Q: What does ML-r2SCAN give for Cu₃Hg₂SbO₆ in R3̄c (for T = 300 K)?
A: The median heat-carrier lifetime is 14.2 ps.